These calculated values have been blurred a little, so none is exact

approximate hybrid DFT (HSE06) gives the (V_{O}–Y_{Sn}) defect complex in romarchite (tin monoxide) (remark: Y_Sn–v_O(+1) has rearranged away from the named sites) a binding energy for neutral defects (positive if bound) of 0.74 eV.
approximate hybrid DFT (HSE06) gives the (V_{Zn}–Hf_{In}) defect complex in monoclinic IGZO (space group P2/m, #10) (long-range-ordered alloy) (remark: the host may rearrange around Hf_In–v_Zn(+1); the host may rearrange around v_Zn(0)) a binding energy for Hf_{In}^{•} + V_{Zn}^{×} → (Hf_{In}-V_{Zn})^{•} (positive if bound) of 0.46 eV.
approximate hybrid DFT (HSE06) predicts that the (Ti_{Mg}–Ga_{Mg}) defect complex in B1 magnesium oxide has a binding energy for Ga_{Mg}^{•} + Ti_{Mg}^{×} → (Ga_{Mg}-Ti_{Mg})^{•} (positive if bound) of -0.1 eV.
approximate hybrid DFT (HSE06) gives the (S_{O}–Ag_{Zn}) defect complex in B4 zinc oxide a binding energy for Ag_{Zn}^{×} + S_{O}^{×} → (Ag_{Zn}-S_{O})^{×} (positive if bound) of 0.64 eV.
approximate hybrid DFT (HSE06) gives Au on Si's site next to interstitial F in diamond cubic Si (space group Fd-3m) a binding energy for Fermi level at the conduction band minimum (positive if bound) of 0.26 eV.
approximate hybrid DFT (HSE06) gives F on N's site next to Sc on Ga's site in wurtzite GaN (space group P63mc) a binding energy for Fermi level at the valence band maximum (positive if bound) of 0.55 eV.
approximate hybrid DFT (HSE06) gives the (F_{O}–Ca_{Hf}) defect complex in monoclinic hafnium oxide (remark: the host may rearrange around Ca_Hf–F_O(+1); the host may rearrange around Ca_Hf(0)) a binding energy for Fermi level at the host's own trapped hole's level (positive if bound) of 0.36 eV.
approximate hybrid DFT (HSE06) predicts that the (N_{O}–La_{Hf}) defect complex in zircon-type hafnium silicate (remark: the host may rearrange around La_Hf–N_O(+3)) has a binding energy for La_{Hf}′ + N_{O}^{••••} → (La_{Hf}-N_{O})^{•••} (positive if bound) of 1.73 eV.